Output of a DFT surrogate for materials that may not exist (not first-principles results).

At the ML-HSE06 level, AlInHgTe2Se2 [P4/mmm] shows a predicted band gap of 1.25 eV.

According to ML-r2SCAN, a neutral C vacancy in WNb5C6 [Pccm] (C-rich) has an energy of formation of -0.10 eV.

According to ML-r2SCAN+U, Bi(TeO4)H [C2] has a shear modulus G of 19.3 GPa.

At the ML-HSE06 on a learned potential's paths level, Ca migration by the vacancy mechanism in Ca3La(CN2)2F5 [Cm] (charge: 2, path: the easiest) shows a migration barrier of 0.86 eV.